Surrogate-model predictions

At the surrogate HSE06 level, the nearest-neighbour pair of the K interstitial and a single In atom replacing C in 4H-SiC [P63mc] shows an association energy for In_C(0) + K_i(+1) → In_C–K_i(+1) of 0.48 eV.
At the ML-predicted HSE06 level, a nearest-neighbor pair of interstitial fluorine and a C_O substitution in β-Ga2O3 [C2/m] shows a Fermi-level-dependent binding energy at mid-gap of 1.97 eV.
According to ML-HSE06, a Mg_Ga substitution paired with a N atom at an interstitial site in zinc-blende GaAs [F-43m] has an association energy for Mg_Ga(-1) + N_i(+1) → Mg_Ga–N_i(0) of 0.79 eV.
At the ML-HSE06 level, interstitially diffusing Ni in charge state +1 in MgO (rock-salt) shows a migration enthalpy of 0.28 eV.
At the ML-predicted HSE06 level, Ba on Zr's site next to Ta on Zr's site in monoclinic ZrO2 shows a binding energy for Ba_Zr(0) + Ta_Zr(+1) → Ba_Zr–Ta_Zr(+1) of 0.22 eV.
At the ML-estimated HSE06 level, interstitial N next to interstitial Na in α-quartz SiO2 [P3221] shows a binding energy (positive if they attract) (N_i(-1) + Na_i(+1) → N_i–Na_i(0)) of 1.76 eV.
At the ML-predicted HSE06 level, an As atom occupying an O site next to a Ge_Zr substitution in HfZrO4 [Pc] (an ordered alloy) shows a binding energy (positive if they attract) (As_O(+1) + Ge_Zr(0) → As_O–Ge_Zr(+1)) of 1.48 eV.
According to ML-predicted HSE06, K at a site normally held by Zn adjacent to Zn at an interstitial site in wurtzite ZnO has an energy gain upon K_Zn(-1) + Zn_i(+2) → K_Zn–Zn_i(+1) of 1.73 eV.
At the ML-HSE06 level, one Y atom in an interstitial position paired with P substituting for O at nearest-neighbour distance in bixbyite Y2O3 shows a binding energy (positive if they attract) (P_O(+3) + Y_i(+3) → P_O–Y_i(+6)) of -1.42 eV.
At the surrogate r2SCAN level, diffusing Mo interstitials, q = +3 in GeO2 [P42/mnm] (rutile) shows a migration barrier of 2.06 eV.
At the ML-estimated HSE06 level, substitutional Cu on the Ti sublattice beside a C atom occupying a Ti site in anatase TiO2 shows a binding energy (positive if they attract) (C_Ti(0) + Cu_Ti(-2) → C_Ti–Cu_Ti(-2)) of 0.68 eV.
At the ML-HSE06 level, the -1 state of interstitially diffusing Br in zinc-blende BAs shows a migration barrier of 1.6 eV.
According to ML-predicted HSE06, B on Ge's site next to interstitial F in germanium has a charge-conserving binding energy for B_Ge(-1) + F_i(-1) → B_Ge–F_i(-2) of -0.2 eV.
According to estimated HSE06, the Mg-on-Al substitution next to substitutional P on the N site in wurtzite AlN [P63mc] (remark: shallow levels aren't counted) has a CBM-referenced depth of ε(+1/0) of 4.39 eV.
According to ML-HSE06, interstitial B in the -1 charge state in Cu2O (cuprite) has a migration barrier of 1.21 eV.
According to surrogate HSE06, the first-neighbour pair formed by interstitial N and an extra Na atom between lattice sites in diamond cubic Si has a binding energy with the Fermi level at the valence band's top of 0.16 eV.
At the estimated HSE06 level, the Sr_B-V_B pair in cubic BN (remark: shallow levels aren't counted) shows a thermodynamic charge transition level (-1/-2) from the valence band of 3.02 eV.
At the ML-predicted HSE06 level, Ga on Sb's site next to Ti on Ga's site in zinc-blende GaSb shows a binding energy (positive if they attract) (between neutral defects) of 1.22 eV.
At the ML-predicted HSE06 level, the Li_Hf-Y_Hf pair in monoclinic HfO2 shows a binding energy (positive if they attract) (Fermi level at mid-gap) of -0.45 eV.
At the ML-HSE06 level, the nearest-neighbour configuration of a vacancy left by a missing O atom and one S atom in place of a host O atom in theta-Al2O3 [C2/m] shows a binding energy associated with S_O(0) + v_O(0) → S_O–v_O(0) of 0.29 eV.
According to surrogate HSE06, N substituting for O and substitutional S on the O site side by side in hafnon, HfSiO4 has a binding energy evaluated at mid-gap of 0.07 eV.
According to ML-HSE06, Au_int in charge state -1 in YF3 (orthorhombic) has a migration barrier of 0.91 eV.
At the surrogate HSE06 level, Ba on La's site next to Ni on La's site in rhombohedral LaAlO3 [R-3c] (remark: shallow levels aren't counted) shows a ε(0/-1) above the valence band maximum of 0.84 eV.
At the ML-HSE06 level, Nb on Be's site next to a vacancy of O in wurtzite BeO [P63mc] (remark: shallow levels aren't counted) shows a transition level above valence band (+1/0) of 5.97 eV.